Estimates for ideal, clean interfaces

| Compound | Functional | Remark | Work of separation [J m-2] |
|---|---|---|---|
| Fm-3m LaP(100) on F-43m InP(100) | estimated r²SCAN+rVV10 | - | 1.34 |
| tetragonal Ba2Nb5O9(001) on top of hexagonal YSi2(11-20) | estimated r²SCAN+rVV10 | - | 1.23 |
| Co(0001)/Ta-terminated TaN(10−12) (tungsten carbide structure) | estimated r²SCAN+rVV10 | this method has passed no lab check, and failed one on pairs that react | 4.28 |
| P63/mmc Ti3SiC2(0001) on P21/m Pt6Si5(001) | estimated r²SCAN+rVV10 | - | 4.72 |
| cubic Pt(110) on top of cubic Tl2PtCl6(110) | estimated r²SCAN+rVV10 | this method failed a lab check: work of separation | 1.05 |
| cubic NiSi2(110) on top of orthorhombic YGe(010) | estimated r²SCAN+rVV10 | - | 2.14 |
| Zn(0001)/SnO(001) (litharge structure) | estimated r²SCAN+rVV10 | this method failed a lab check: a work of adhesion's change between two substrates | 0.41 |
| TiSi2(010) (Cmcm) on top of orthorhombic RbO(013) | estimated r²SCAN+rVV10 | this method failed a lab check: work of separation | 0.43 |